Machine-learning estimates, not calculations

Q: What does ML-estimated r²SCAN give for W migration by the vacancy mechanism in SiC in F-43m (3C, on Si's site, paired with a vacancy of Si, charge -2)?
A: The migration barrier is 4.16 eV.

Task: estimate the ML-r²SCAN result for phosphorus diffusing interstitially in magnesium oxide in Fm3̄m (rock-salt, q=+1).
Answer: migration barrier 1.46 eV

Task: estimate the surrogate HSE result for Pd migration by the interstitial mechanism in Sc2O3 in Ia-3 (bixbyite, charge 0).
Answer: migration barrier 0.73 eV

Q: What does surrogate HSE give for Ga migration by the interstitial mechanism in AlAs in F-43m (zinc-blende, charge 0)?
A: The migration barrier is 1.18 eV.